Estimates for ideal, clean interfaces

R-3m RbLaS2(0001) on I4/mcm RbN3(100) by ML-estimated r2SCAN+rVV10 => ideal work of separation (W_sep) 0.21 J/m2